Approximate values from a learned model for materials that may not exist

- TlGaO4 (space group P2_1/c): ML-r2SCAN, quasi-harmonic to first order α_V/3 at 300 K (r2SCAN) 6.0 10⁻⁶/K
- BaHfTe2 (space group Cmcm): ML-r2SCAN, quasi-harmonic to first order α_V/3 at 300 K (r2SCAN) 13.3 10⁻⁶/K
- Na2MgSe2 (space group Ibam): ML-r2SCAN+rVV10, quasi-harmonic to first order α_V/3 at 300 K (r2SCAN) 25.0 10⁻⁶/K
- Ca2NbN3 (space group C2/c): ML-r²SCAN average linear thermal expansion coefficient at 300 K 10.3 10⁻⁶/K
- La3ScO6 (space group Cmc21): ML-r2SCAN, quasi-harmonic to first order α_V/3 at 300 K (r2SCAN) 9.2 10⁻⁶/K
- Fe4P3 (space group C2/m): ML-r²SCAN average linear thermal expansion coefficient at 300 K 11.3 10⁻⁶/K
- La4Mg3Zn (space group P4/mmm): ML-r2SCAN, quasi-harmonic to first order α_V/3 at 300 K (r2SCAN) 13.9 10⁻⁶/K
- YScNi2Si4 (space group Amm2): ML-r2SCAN, quasi-harmonic to first order α_V/3 at 300 K (r2SCAN) 9.9 10⁻⁶/K
- Ti3V2MoGe (space group Fd-3m): ML-r2SCAN, quasi-harmonic to first order α_V/3 at 300 K (r2SCAN) 8.1 10⁻⁶/K
- HfSbC2 (space group R-3m): ML-r2SCAN, quasi-harmonic to first order α_V/3 at 300 K (r2SCAN) 7.3 10⁻⁶/K
- RuGe (space group P2_13): ML-r2SCAN, quasi-harmonic to first order α_V/3 at 300 K (r2SCAN) 7.3 10⁻⁶/K
- V5P3N (space group Pm): ML-r²SCAN average linear thermal expansion coefficient at 300 K 8.4 10⁻⁶/K
- LiTlAgHO2 (space group P-1): ML-r2SCAN, quasi-harmonic to first order α_V/3 at 300 K (r2SCAN) 21.1 10⁻⁶/K
- Zn3SrS4 (space group I-42m): ML-r2SCAN, quasi-harmonic to first order α_V/3 at 300 K (r2SCAN) 9.3 10⁻⁶/K
- AlCu6Ge (space group P-6m2): ML-r2SCAN, quasi-harmonic to first order α_V/3 at 300 K (r2SCAN) 17.3 10⁻⁶/K
- CsAg2P (space group Cmc21): ML-r2SCAN+rVV10, quasi-harmonic to first order α_V/3 at 300 K (r2SCAN) 20.4 10⁻⁶/K